Properties predicted by machine learning for real and hypothetical materials:

1. Ag2BeSiSe4 (Cmcm), (310) surface, from the bulk band edges: ML-HSE06 valence band maximum below the vacuum level 5.9 eV
2. CsRb5Cl6 (C2/m): ML-HSE06 predicted energy gap 6.3 eV